Estimates, from a fitted model

For each compound: ML-estimated band-gap energy [electron volts]; ML-estimated thermal conductivity [W/(m K)]; ML-estimated Debye temperature θ_D [kelvin]; ML-estimated rigidity modulus [gigapascals]; ML-estimated formation enthalpy [eV/atom]
K2Sn0.4Pb0.6Cl6 is 3.34 0.67 159 6.5 -1.6
Fe$_{2}$H$_{22}$Se$_{3}$O$_{23}$ is 3.28 1.52 344 12.7 -1.1
Sr$_{0.06}$Ca$_{5.94}$FeN$_{5}$ is 1.03 4.17 427 37.2 -1.0
Y$_{2}$SnS$_{5}$ is 1.49 1.50 327 37.3 -1.7
Mg3GeO is 0.86 2.87 545 64 -1.3
Li$_{2}$ZnSi$_{0.8}$Ge$_{0.2}$ is 0.86 2.50 453 39.5 -0.31
Mg$_{2}$AlAgS$_{4}$ is 3.52 1.39 310 20.5 -1.3
HgAg$_{2}$GeSe$_{4}$ is 0.95 0.433 163 14.2 -0.23